A fitted model's guesses for known or invented materials

Q: What does an ML model of the study of a defect (r2SCAN, against HSE06's band edges, with one trapped carrier's self-interaction removed) give for Na vacancy in CsNaLiGaO3 (Cc) (remark: further charges may be stable)?
A: The defect formation energy E_f (EF at midgap, most favorable chemical potentials) is 0.35 eV.

Task: estimate the ML-r2SCAN result for a (0 1 0) slab of Ti-Ta-Sn compound Ti2TaSn (Cmcm, No. 63).
Answer: surface energy 1.76 J m-2

Task: estimate the ML-HSE06 result for a (1 1 -1) slab of NaH2Cl3 (P21/m, No. 11) (from the bulk band edges).
Answer: ionization potential 8.32 eV

Task: estimate the ML-r2SCAN+rVV10 result for the CuZn(110)/trigonal boria-structured boron oxide (01−11) interface (remark: this method failed a lab check).
Answer: work of separation (WoS) 0.27 J m-2

Task: estimate the ML-r2SCAN+rVV10 with HSE06 band edges result for R-3m Sb2Te3(0001) on R-3m Bi2Se3(0001).
Answer: barrier height for holes going from Sb2Te3 to Bi2Se3 0.89 eV

Task: estimate the ML-r2SCAN+rVV10 result for the silver(001)/orthorhombic perovskite-structured calcium zirconate (001) interface (remark: this method failed a lab check).
Answer: work of separation (WoS) 0.84 J m-2

Task: estimate the ML-r2SCAN+rVV10 with HSE06 band edges result for a gold(100) contact to single-layer tin disulfide (remark: this method failed a lab check).
Answer: electron Schottky barrier 0.18 eV

Task: estimate the ML-r2SCAN result for a neutral gold vacancy defect (v_Au) in lanthanum magnesium gold telluride La3Mg2Au3Te (Amm2, No. 38) (Au-rich).
Answer: formation energy 1.94 eV